Estimated by a model fitted to DFT

monoclinic HfO2 (P21/c), nearest-neighbour configuration of Mg at a site normally held by Hf and Lu occupying one Hf site; ML-estimated HSE06; complex binding energy with E_F at the host's own trapped hole's level 0.64 eV
α-Al2O3, Cd on Al's site next to interstitial H; ML-estimated HSE06; binding energy (positive if they attract) (between neutral defects) 5.89 eV
wurtzite GaN, nearest-neighbour pair of Ga at an interstitial site and a single N vacancy; ML-HSE06; binding energy of the pair in charge state +4 0.17 eV